Estimates, from a fitted model

Using Ag0.04Cu1.96NiSnSe4? Its ML-estimated band gap energy is 1.0 eV.